crystal, space group, system, method, remark, result
Cd₂Ti₄O, C2/m, -, ML-HSE06, -, predicted Eg 0.0 eV
a-Zr₀.₄₂Y₀.₃₃Hf₀.₂₅Ox, -, -, ML-r2SCAN with HSE06's shift, a learned potential made the glass; this method failed a lab check, predicted Tauc gap 5.3 eV
a-HfZrTeOx (Hf:Zr:Te = 41:38:21), -, -, ML-r2SCAN+rVV10, a learned potential made the glass, mass density ρm 6.9 g/cm3
amorphous SiO₂/HfO₂ gate stack with 3.6×10¹⁴ cations/cm² in its 50% Rb–50% V oxide dipole layer, -, -, ML-r²SCAN, a learned potential made the glass; this method failed a lab check; the HfO2 is largely crystalline, Vth shift -1.22 V
MnZrSi₂(110) surface, Immm, -, ML-PBEsol, -, workfunction 4.4 eV
ScLaBaSe₄, Fd3̄m, -, ML-r2SCAN+rVV10, -, electron effective mass m* 0.8 m_0
Sc₂GaBa₂, Cmcm, -, ML-r²SCAN, -, predicted Eg 0.0 eV
SnCoCr, P6₃/mmc, -, ML-r²SCAN, -, formation enthalpy 0.1 eV per atom
Au₁₅Ir₂Ni₅Cu₁₂Cr₂, P23, -, ML-r²SCAN, -, predicted Eg 0.0 eV
"Pt(110) contact to SrN₂O₆(110), coincidence cell 2", -, -, ML-r2SCAN+rVV10 with HSE06 band edges, this method failed a lab check, n-type SBH 1.6 eV
C11H12N4O, P1, "(011) surface, from the bulk band edges", ML-r2SCAN+rVV10, -, ionization potential 5.6 eV
Ta6Mn6Ga3PtN4, P4/mmm, -, ML-r²SCAN, -, predicted Eg 0.0 eV
Zn₁₆RhLa₂, R3m, -, ML-r²SCAN, -, intraband plasma frequency 3.2 eV
SrAg4Ga, Pmma, -, ML-r²SCAN, -, intraband plasma frequency 4.6 eV
KIrS2, P-3m1, -, ML-r²SCAN, -, predicted Eg 1.5 eV
Hg₂Sc₇CaSb₉, C2, -, ML-HSE06, -, optical dielectric constant 16
AlGa₃N₄(010) [wurtzite (11-20)] on GaAs(100), -, -, ML-r2SCAN+rVV10 with HSE06 band edges, -, ΔEv (film relative to the substrate) -1.5 eV
BeMgS₂, I4̄2d, -, "ML-r2SCAN+rVV10, quasi-harmonic to first order", -, mean linear thermal expansion coefficient at 300 K from r2SCAN 6 10⁻⁶/K
FeIr3, Pm-3m, "Ir and Fe on each other's sites, charge: 0", ML-r²SCAN, -, close anti-site pair energy 0.3 eV
spinel Cr₄InAgS₈, -, -, ML-r²SCAN, -, valence-band hole effective mass 3.2 m_0
Pd₆Sr₂P₅, I4/mmm, -, ML-r²SCAN, -, formation enthalpy -0.8 eV per atom
RuFeBaP₂(001) surface, I4̄m2, -, ML-r²SCAN, -, workfunction 1.4 eV
Ga₅As₃P₂Se₁₀S₁₀, Pna2₁, -, ML-r2SCAN+rVV10, without LO-TO splitting, top zone-centre optical mode 514 cm⁻¹
VZn₂O₃N(010) surface, Pnma, -, ML-r2SCAN+rVV10, -, ionization potential 6.3 eV